Surrogate-model predictions

We ran surrogate HSE06 on Lu in place of one Hf atom paired with Ta substituting for Hf in HfO2 (Pca21) and found that its defect-pair binding energy for Lu_Hf(-1) + Ta_Hf(-4) → Lu_Hf–Ta_Hf(-5) is -0.39 eV.

When interstitial Hf carrying total charge +2 in WS2 (P63/mmc) (bulk 2H) is calculated with surrogate r2SCAN, the migration barrier is 1.71 eV.